Predictions of a model fitted to DFT for materials that may not exist

β-Al1.5In0.25Ga0.25O3/β-Al0.75In0.25GaO3 heterostructure, coherently strained to (010)-oriented β-Al0.25Ga1.75O3 | an ML model of a dielectric-dependent hybrid + spin-orbit coupling (remark: this method failed a lab check) | Ev(first layer) - Ev(second layer): -0.21 eV
Sc3MoN4 (space group I4/mmm), (110) surface | ML-DFT (r2SCAN) | γ_surf: 1.38 J m⁻²
Al1 N3 Ti1 Zn1(210) slab (space group Pna2_1) | ML-DFT (r2SCAN) | γ_surf: 1.87 J m⁻²
amorphous Ge16As9Te60Se15 | ML-r²SCAN+rVV10 (remark: a learned potential made the glass) | ΔE_form: 0.04 eV atom⁻¹
B2 O12 Sn1 Te3 Zn1 (space group P2/c) | ML-PBE0 | predicted band gap: 5.53 eV
O9 Sn1 Sr1 W2 (space group P2_1), O vacancy | ML-DD-RSH-CAM (remark: further charges may be stable) | (1−/0) acceptor level above the valence band: 5.09 eV
Ge1 Sr1 Te2 (space group R-3m), neutral Te vacancy, Te-rich regime | ML-r²SCAN+rVV10 | defect formation enthalpy ΔHf: 3.04 eV
B2 N1 Ti4(20-1) slab (space group C2/m) | an ML model of the study of adsorption in HSE06 (starting from r²SCAN's structures) | E_ads(F) from HSE06: -2.60 eV
Ir1 Te8 V3 (space group C2/m) | ML-r²SCAN+rVV10 | plasma energy ħω_p: 1.94 eV
Ag1 K2 Se4 Ta1 (space group Fddd) | ML-DFT (r2SCAN) | predicted band gap: 2.36 eV
amorphous Lu53Si47 oxynitride with 18% N | ML-DFT (r2SCAN) (remark: a learned potential made the glass) | zero-frequency dielectric constant: 11.1
a-Al0.93Ge0.05Sn0.02O1.54 | ML-r²SCAN+rVV10 (remark: a learned potential made the glass) | mass density (ρ): 3.42 g cm⁻³
RhSn2 deposited on Ge(111) | ML-r²SCAN with HSE06 band edges (remark: this method failed a lab check) | electron barrier height: 0.67 eV
GaSb/In0.4375Al0.25Ga0.3125As0.1875Sb0.8125 heterostructure, coherently strained to (110)-oriented GaSb | ML-HSE06 + spin-orbit coupling (remark: this method failed a lab check) | Ec(second layer) - Ec(first layer): -0.04 eV
Pb deposited on AlP(001) | ML-DFT (r2SCAN) | energy per unit interface area: 0.90 J m⁻²
Sn (tin) (space group I4_1/amd), dilute Au impurity | ML-DFT (r2SCAN) | solution energy relative to the elemental solute: 0.14 eV
F7 Ga2 Rb1 (space group Imm2) | ML-hybrid DFT (HSE06) | predicted band gap: 7.42 eV
Mg6 Sb2 Sc1 (space group C2/m) | ML-DFT (r2SCAN) | predicted band gap: 0.00 eV
a-Ta0.55Si0.23Mg0.17Ca0.05O2.055 | ML-r²SCAN+rVV10 (remark: a learned potential made the glass) | ΔE_form: -3.03 eV atom⁻¹
cubic magnesium phosphide | ML-DFT (r2SCAN) | orientation-averaged linear expansion coefficient α(300 K): 9.2 ppm/°C
Cr(110)/ML arsenene | ML-r²SCAN+rVV10 with HSE06 band edges (remark: this method failed a lab check) | electron barrier height: 0.84 eV
Li2CN2 (lithium carbodiimide) (space group I4/mmm), O atom occupying a N lattice site, growth conditions most conducive to defect formation | ML-r²SCAN with HSE06 band edges (remark: further charges may be stable) | defect formation energy E^f for a mid-gap Fermi level: 2.19 eV
K(110) on Al2O3(0001) (corundum structure) | ML-r²SCAN+rVV10 with HSE06 band edges | electron barrier height: 2.90 eV
Ni2 Sb1 Zr5 (space group I4/mcm) | ML-r²SCAN+rVV10 | formation energy from the elements: -0.49 eV atom⁻¹
Al7 Ga3 Sn3 (space group R-3m) | ML-DFT (r2SCAN) | predicted band gap: 0.00 eV
Ca15LaBi12O4 (space group Cm) | ML-r²SCAN+rVV10 | predicted band gap: 0.00 eV
InGa3O6 (space group P-1), Si on Ga's site, in the growth that favours it most | ML-r²SCAN with HSE06 band edges (remark: further charges may be stable) | defect formation energy E^f for a mid-gap Fermi level: -1.16 eV
Bi3 Tl1 (space group Im-3m) | ML-r²SCAN+rVV10 | elastic shear modulus: 13.2 GPa
a-Ge0.28Si0.2Te0.52 | ML-hybrid DFT (HSE06) (remark: a learned potential made the glass) | predicted E_gap (excl. tail states): 1.43 eV
Mg5 P1 Zn1 (space group P4/mmm) | ML-DFT (r2SCAN) | resistivity ρ at 300 K: 14.1 μΩ cm
Hg2 Mg2 Se1 Te3 (space group Cm) | ML-r²SCAN+rVV10 | formation energy from the elements: -0.64 eV atom⁻¹
Ti2AlN deposited on GaN(000-1) | ML-r²SCAN with HSE06 band edges (remark: this method failed a lab check) | electron barrier height: -0.06 eV